Machine-learning estimates, not calculations

Within ML-estimated HSE06, a Be_Hf substitution beside a Ba atom occupying a Hf site in monoclinic HfO2 (P21/c) is found to have a binding energy (positive if they attract) (Ba_Hf(-2) + Be_Hf(-2) → Ba_Hf–Be_Hf(-4)) of 0.29 eV.
Within ML-HSE06, the Se_Si-F_i pair in diamond cubic Si (Fd-3m) is found to have a neutral-state association energy of 1.52 eV.